AlN (aluminium nitride) (F-43m), Si incorporated on the Al sublattice (Si_Al) / ML-r²SCAN with HSE06 band edges (remark: further charges may be stable) / transition level ε(0/+) measured from the VBM: 4.45 eV
Mg2SnSiP4 (I-4), Sb on Sn's site / ML-HSE (remark: further charges may be stable) / transition level ε(0/+) measured from the VBM: 1.78 eV
Ge3N4 (trigermanium tetranitride) (P6_3/m), Sb incorporated on the Ge sublattice (Sb_Ge) / ML-r²SCAN with HSE06 band edges (remark: further charges may be stable) / transition level ε(0/+) measured from the VBM: 3.01 eV
boron subarsenide (B6As), Se incorporated on the As sublattice (Se_As) / ML-HSE (remark: further charges may be stable) / transition level ε(0/+) measured from the VBM: 2.45 eV
CoGa2Sb3 (Cc), interstitial Ga (Ga_i) / ML-HSE (remark: further charges may be stable) / transition level ε(0/+) measured from the VBM: 0.64 eV
LiMg4Mn2H13 (P63/mmc), Mn on Mg's site / ML-HSE (remark: further charges may be stable) / transition level ε(0/+) measured from the VBM: 1.40 eV
TeO2 (tellurium(IV) oxide) (Fdd2), N incorporated on the O sublattice (N_O) / ML-HSE (remark: further charges may be stable) / transition level ε(0/+) measured from the VBM: 1.07 eV
MgCdSn2P4 (I-4), Mg vacancy (V_Mg) / ML-HSE (remark: further charges may be stable) / transition level ε(0/+) measured from the VBM: 0.77 eV
Rb2As2P (Fmmm), interstitial As (As_i) / ML-r²SCAN+rVV10 with HSE06 band edges (remark: further charges may be stable) / transition level ε(0/+) measured from the VBM: 0.21 eV
BaAs2 (Pc), S incorporated on the As sublattice (S_As) / ML-HSE (remark: further charges may be stable) / transition level ε(0/+) measured from the VBM: 0.57 eV
BaCuScS3 (Cmcm), Mn on Cu's site / ML-r²SCAN with HSE06 band edges (remark: further charges may be stable) / transition level ε(0/+) measured from the VBM: 1.57 eV
V2O3(SeO3)2 (P2_1/c), F incorporated on the O sublattice (F_O) / ML-HSE (remark: further charges may be stable) / transition level ε(0/+) measured from the VBM: 2.27 eV
Cs2KGa3F12 (R-3m), Ba incorporated on the Cs sublattice (Ba_Cs) / ML-HSE (remark: further charges may be stable) / transition level ε(0/+) measured from the VBM: 7.24 eV
KCu2NbSe4 (Ama2), I on Se's site / ML-r²SCAN+rVV10 with HSE06 band edges (remark: further charges may be stable) / transition level ε(0/+) measured from the VBM: 1.38 eV
MgCd3O4 (P-43m), Al incorporated on the Mg sublattice (Al_Mg) / ML-HSE (remark: further charges may be stable) / transition level ε(0/+) measured from the VBM: 1.83 eV
KZr2N3 (I4/mmm), N on Zr's site / ML-HSE (remark: further charges may be stable) / transition level ε(0/+) measured from the VBM: 1.02 eV
Sr2ZnN2 (Cmc2_1), Mn incorporated on the Sr sublattice (Mn_Sr) / ML-HSE (remark: further charges may be stable) / transition level ε(0/+) measured from the VBM: 0.67 eV
CsIn3Te4 (P4/mcc), Cs vacancy (V_Cs) / ML-HSE (remark: further charges may be stable) / transition level ε(0/+) measured from the VBM: 0.07 eV
NiPd3O8 (R-3m), H interstitial (H_i) / ML-HSE (remark: further charges may be stable) / transition level ε(0/+) measured from the VBM: 1.59 eV
Li6NBr3 (Ibca), S incorporated on the N sublattice (S_N) / ML-r²SCAN with HSE06 band edges (remark: further charges may be stable) / transition level ε(0/+) measured from the VBM: 3.41 eV
Ba2O(SO4) (I4/mcm), O-on-S antisite (O_S) / ML-r²SCAN with HSE06 band edges (remark: further charges may be stable) / transition level ε(0/+) measured from the VBM: 0.85 eV
ZnGa2O4 (zinc gallium oxide) (Imma), F incorporated on the O sublattice (F_O) / ML-HSE (remark: further charges may be stable) / transition level ε(0/+) measured from the VBM: 3.38 eV
YAl7N8 (Cm), interstitial Al (Al_i) / ML-r²SCAN with HSE06 band edges (remark: further charges may be stable) / transition level ε(0/+) measured from the VBM: 4.00 eV
Ba2Ga2O5 (C2/m), interstitial O / ML-HSE (remark: further charges may be stable) / transition level ε(0/+) measured from the VBM: 0.71 eV